## TiRh6Mn5 in Cmmm
ML-DFT (r2SCAN) results
permittivity at 633 nm (ε2): 25.8

## ThFeCo5ReNi3 in Imma
ML-DFT (r2SCAN) results
permittivity at 633 nm (ε2): 32.0

## Mg2AgRu2 in C2/m
ML-DFT (r2SCAN) results
permittivity at 633 nm (ε2): 30.9

## MgGa8Al2 in C2/m
ML-DFT (r2SCAN) results
permittivity at 633 nm (ε2): 27.4